Ga3TiCu8 (space group P3m1) | ML-r2SCAN meta-GGA | interband imaginary permittivity ε″ at 0.5 eV 103
ZrPd₆Sn (space group P6̄m2) | ML-r2SCAN meta-GGA | reflectance R(λ_dip) 55 %